# Neural-network predictions for real and hypothetical materials (not simulated directly)

At the ML-DD-RSH-CAM level, the O vacancy (VO) in Ba1 Cr1 K1 O10 Se2 Y1 in P1 (remark: further charges may be stable) shows an E(+1/0) - E_VBM of 2.36 eV.